Task: estimate the ML-DFT (r2SCAN) result for Ru4Pt4Rh4SeS3 in Cmmm.
Answer: bandwidth of hyperbolic dispersion 0.00 eV